- AlTiTaO$_6$ [Pbcn]: ML-DFT-HSE06 static permittivity 40.4
- RbNiV$_3$ [I4/mmm]: ML-HSEsol predicted band gap 0.00 eV
- Y$_8$As$_4$P$_3$ [Cmcm]: ML-DFT-r2SCAN phonon-limited resistivity at 300 K 48 μΩ cm
- VB2 on AlGaN2(000-1): ML-DFT-r2SCAN interface energy 1.48 J/m²
- Y$_3$Zr/zirconia stack, with 2 interfacial O atoms per nm²: ML-DFT-r2SCAN (remark: a learned potential made the glass) unrelaxed work of separation 4.70 J/m²
- zirconium silicon selenide/monolayer platinum ditelluride: ML-r2SCAN+rVV10 with HSE06 band edges (remark: this method failed a lab check) electron barrier 0.92 eV
- YInS$_3$ [I4$_1$/amd], temperature: 300: ML-DFT-r2SCAN mean lattice thermal conductivity with one isotope of each element at 300 K by the Boltzmann equation in r2SCAN 3.06 W/(m K)
- YSc$_8$In$_3$Ga$_6$Rh$_2$ [Pmm2]: ML-DFT-r2SCAN phonon-limited resistivity at 300 K 77 μΩ cm
- Si$_5$C$_4$ [P$\bar{1}$]: ML-DFT-r2SCAN hole mass 0.64 m_e
- YMnTe$_3$ [P2$_1$/m]: ML-r2SCAN+rVV10 shear modulus 17.5 GPa
- RbSr$_2$AsI$_2$ [Pmmn]: ML-DFT-HSE06 predicted band gap 2.11 eV
- magnesium(10$\bar{1}$0)/monolayer platinum ditelluride: ML-r2SCAN+rVV10 with HSE06 band edges (remark: this method failed a lab check) electron barrier 0.81 eV
- a-(Al$_2$O$_3$)$_{0.713}$(Sc$_2$O$_3$)$_{0.139}$(ZrO$_2$)$_{0.148}$: ML-r2SCAN with HSE06's shift (remark: a learned potential made the glass; this method failed a lab check) predicted Tauc gap 5.74 eV
- ordered CdSe$_{0.25}$S$_{0.75}$ [P$\bar{4}$3m], S vacancy hopping, ion charge: -2, path: the easiest: ML-HSE06 on a learned potential's paths migration barrier 1.22 eV
- RbCuSi$_2$B$_{12}$(1$\bar{2}$2) slab [P$\bar{1}$]: ML-DFT-r2SCAN ionization energy 3.92 eV
- a-(SiO$_2$)$_{0.65}$(Al$_2$O$_3$)$_{0.25}$(TiO$_2$)$_{0.1}$: ML-DFT-r2SCAN (remark: a learned potential made the glass) formation energy -3.00 eV/atom